Surrogate-model predictions

wurtzite AlN (space group P63mc), Ti on Al's site next to interstitial Cr by estimated HSE (remark: shallow levels aren't counted) → trap level E<sub>t</sub> − E<sub>v</sub> (3+/2+) 1.09 eV
α-quartz SiO<sub>2</sub> (space group P3<sub>2</sub>21), pair made of interstitial K and a Sb-on-Si substitution by estimated HSE (remark: shallow levels aren't counted) → trap level E<sub>t</sub> − E<sub>v</sub> (2+/0) 3.42 eV
c-Si, pair made of interstitial Cr and a P substitutional by ML-predicted HSE (remark: shallow levels aren't counted) → trap level E<sub>t</sub> − E<sub>v</sub> (2+/+) 0.57 eV
α-Al<sub>2</sub>O<sub>3</sub> (space group R-3c), pair made of interstitial O and a Se-on-O substitution by estimated HSE (remark: shallow levels aren't counted) → trap level E<sub>t</sub> − E<sub>v</sub> (3+/2+) 0.74 eV
c-In<sub>2</sub>O<sub>3</sub>, pair made of a P-on-O substitution and a B-on-In substitution by ML-predicted HSE (remark: shallow levels aren't counted) → trap level E<sub>t</sub> − E<sub>v</sub> (5+/3+) 1.36 eV
zinc-blende GaAs (space group F-43m), C on Ga's site next to Cu on Ga's site by estimated HSE (remark: shallow levels aren't counted) → trap level E<sub>t</sub> − E<sub>v</sub> (0/-) 0.29 eV
wurtzite GaN (space group P63mc), P on N's site next to W on Ga's site by estimated HSE (remark: shallow levels aren't counted) → trap level E<sub>t</sub> − E<sub>v</sub> (3+/2+) 1.16 eV
zinc-blende Si<sub>0.5</sub>Ge<sub>0.5</sub>, pair made of interstitial Li and interstitial C, ordered alloy by ML-HSE (remark: shallow levels aren't counted) → trap level E<sub>t</sub> − E<sub>v</sub> (+/0) 0.5 eV
ordered Hf<sub>0.5</sub>Zr<sub>0.5</sub>O<sub>2</sub> (space group Pc), pair made of a Zr vacancy and a Li-on-Hf substitution, ordered alloy by estimated HSE (remark: shallow levels aren't counted) → trap level E<sub>t</sub> − E<sub>v</sub> (4-/5-) 2.28 eV
2H-WSe<sub>2</sub>, pair made of interstitial Ni and a Ga-on-W substitution by estimated HSE (remark: shallow levels aren't counted) → trap level E<sub>t</sub> − E<sub>v</sub> (+/0) 0.03 eV
zinc-blende InP, pair made of a P vacancy and a Hf-on-In substitution by ML-estimated HSE (remark: shallow levels aren't counted) → trap level E<sub>t</sub> − E<sub>v</sub> (2+/0) 0.73 eV
diamond-cubic Ge (space group Fd-3m), pair made of interstitial Li and interstitial Cr by estimated HSE (remark: shallow levels aren't counted) → trap level E<sub>t</sub> − E<sub>v</sub> (2+/+) 0.33 eV
cubic Sc2O3 (space group Ia-3), P on Sc's site next to interstitial F by ML-predicted HSE (remark: shallow levels aren't counted) → trap level E<sub>t</sub> − E<sub>v</sub> (+/-) 4.08 eV
zinc-blende GaP, pair made of a W-on-Ga substitution and a Te-on-P substitution by ML-HSE (remark: shallow levels aren't counted) → trap level E<sub>t</sub> − E<sub>v</sub> (+/0) 1.4 eV
tetragonal SrTiO<sub>3</sub>, pair made of a Ni-on-Sr substitution and a C-on-O substitution by surrogate HSE (remark: shallow levels aren't counted) → trap level E<sub>t</sub> − E<sub>v</sub> (3-/4-) 3.29 eV
β-Ga2O3 (space group C2/m), Cl on O's site next to Mo on Ga's site by surrogate HSE (remark: shallow levels aren't counted) → trap level E<sub>t</sub> − E<sub>v</sub> (2+/+) 2.57 eV
monoclinic HfO<sub>2</sub> (space group P2<sub>1</sub>/c), pair made of a Ta-on-Hf substitution and a Sc-on-Hf substitution by ML-predicted HSE (remark: shallow levels aren't counted) → trap level E<sub>t</sub> − E<sub>v</sub> (+/0) 0.34 eV
rutile (TiO<sub>2</sub>), pair made of interstitial N and interstitial F by ML-HSE (remark: shallow levels aren't counted) → trap level E<sub>t</sub> − E<sub>v</sub> (+/0) 1.53 eV
2H-MoS2 (space group P63/mmc), Ag on Mo's site next to interstitial C by surrogate HSE (remark: shallow levels aren't counted) → trap level E<sub>t</sub> − E<sub>v</sub> (0/-) 0.62 eV
zircon-type HfSiO<sub>4</sub>, pair made of a Zn-on-Hf substitution and a Sn-on-Hf substitution by ML-estimated HSE (remark: shallow levels aren't counted) → trap level E<sub>t</sub> − E<sub>v</sub> (0/-) 0.99 eV
m-ZrO<sub>2</sub>, pair made of a Mg-on-Zr substitution and a Ca-on-Zr substitution by surrogate HSE (remark: shallow levels aren't counted) → trap level E<sub>t</sub> − E<sub>v</sub> (0/2-) 1.33 eV
alpha-quartz GeO<sub>2</sub> (space group P3<sub>1</sub>21), pair made of interstitial Co and a Ti-on-Ge substitution by ML-estimated HSE (remark: shallow levels aren't counted) → trap level E<sub>t</sub> − E<sub>v</sub> (+/-) 4.95 eV
CaF2 (space group Fm-3m), Ti on Ca's site next to Zn on Ca's site by surrogate HSE (remark: shallow levels aren't counted) → trap level E<sub>t</sub> − E<sub>v</sub> (0/-) 8.07 eV
4H-SiC (space group P6<sub>3</sub>mc), pair made of interstitial N and a Cr-on-C substitution by surrogate HSE (remark: shallow levels aren't counted) → trap level E<sub>t</sub> − E<sub>v</sub> (2+/+) 0.31 eV